Compound, Symmetry, System, Method, Formation energy E_f [eV]
Y3RuAs3Sn2, P-62m, "neutral point defect V_As, As-rich", ML-r²SCAN, 1.63
Ti2NiP, P21/m, "neutral Ti vacancy, Ti-rich", ML-r²SCAN, 3.13
Rh5Ir3, Pmm2, "neutral point defect V_Ir, Ir-rich", ML-r²SCAN, 1.52
La2Pd2GeAs, P-6m2, "neutral point defect V_Pd, Pd-rich", ML-r²SCAN, 1.31
Li4Zr3S8, R-3m, "neutral point defect V_S, S-rich", ML-r2SCAN+rVV10, 3.51
Ba4SbS2Br, I4/mmm, "neutral Br vacancy, Br-rich", ML-r2SCAN+rVV10, 4.33
Y4Se7S, P1, "neutral point defect V_S, S-rich", ML-r2SCAN+rVV10, 3.10
La10Ga3Te3, P-62m, "neutral point defect V_La, La-rich", ML-r2SCAN+rVV10, 1.15